Crystal	Symmetry	System	Functional	Result
Ta<sub>3</sub>Ti<sub>4</sub>Re<sub>4</sub>	C2	(1 0 -1) slab	ML-r²SCAN	r²SCAN adsorption energy of H -1.17 eV
Co<sub>3</sub>Zn	Imm2	(0 1 0) slab	ML-r²SCAN	specific surface energy 1.99 J/m²